Output of a DFT surrogate for possibly hypothetical materials (not calculations)

Crystal; Space group; Case; Method; Remark; Result
amorphous HfSiO4 with a crystalline Hf3MoC4 metal gate; -; -; ML-r²SCAN; a learned potential made the glass; work of separation with slabs frozen at the interface geometry 1.33 J/m²
CaCrVO4; Imma; -; ML-r2SCAN+U; -; E_form -2.68 eV atom⁻¹
La12LuCo7; R-3; -; ML-r²SCAN; -; predicted band gap E_g 0.00 eV
C9H8N2O7S; P-1; native C interstitial (C_i), growth conditions giving the lowest defect formation energy; ML-r2SCAN with HSE06 band edges; further charges may be stable; formation energy for E_F in the middle of the band gap 2.74 eV
Pnma BaCO3(001) on R-3m Ba3Nb2O8(01-12); -; -; ML-r2SCAN+rVV10 with HSE06 band edges; -; valence band offset (BaCO3 relative to Ba3Nb2O8) 0.48 eV
amorphous SiO2/HfO2 interface modified by an oxide layer of 75 at.% Tc and 25 at.% Gd on a cation basis; -; -; ML-r²SCAN; "a learned potential made the glass; this method failed a lab check; the HfO2 is largely crystalline"; threshold-voltage change (ΔV_TH) -0.258 V
Ce2N2Se; P-3m1; -; ML-HSE; -; ε_∞ 10.2
Ho2O2S; P-3m1; -; ML-r²SCAN; -; ε(0) 12.9
ordered Ba0.5Ca0.5ZnF4; I-4; 300 K; ML-r²SCAN; -; monoisotopic lattice thermal conductivity 1.19 W m⁻¹ K⁻¹
amorphous Ga78Sr18Ti4 oxide; -; -; ML-r²SCAN; a learned potential made the glass; ΔE_form -2.44 eV atom⁻¹
ThNi4Al; F-43m; -; ML-r²SCAN; -; ω_p 2.76 eV
Al; Fm-3m; dilute Sb solute; ML-r²SCAN; -; dissolution energy from the elemental solute 1.37 eV